Q: What does ML-DFT-r2SCAN give for AgMoSbO6 (No. 163)?
A: The hole effective mass is 1.29 mₑ.

Task: estimate the ML-r2SCAN+rVV10 result for Fr2HgCl4 (No. 139).
Answer: hole effective mass 0.96 mₑ

Task: estimate the ML-DFT-r2SCAN result for Al3O4(OH) (No. 5).
Answer: hole effective mass 2.96 mₑ

Task: estimate the ML-DFT-r2SCAN result for NaAuF6 (P-1).
Answer: hole effective mass 5.6 mₑ